A fitted model's guesses for possibly hypothetical materials (not first-principles results):

* In0.5Ga0.5As/Al0.0625Ga0.9375As on In0.1875Al0.8125As0.0625P0.9375(001): ML-HSE06 + SOC (remark: this method failed a lab check) hole barrier from In₀.₅Ga₀.₅As into Al₀.₀₆₂₅Ga₀.₉₃₇₅As 0.2 eV